| Crystal | Method | Remark | n-type barrier height [eV] |
|---|---|---|---|
| single-layer InSe on a V(110) electrode | ML-r2SCAN+rVV10 with HSE06 band edges | this method failed a lab check | 0.95 |
| single-layer α-In2Se3 (tetrahedral In down) on a Mo(110) electrode | ML-r2SCAN+rVV10 with HSE06 band edges | this method failed a lab check | 0.50 |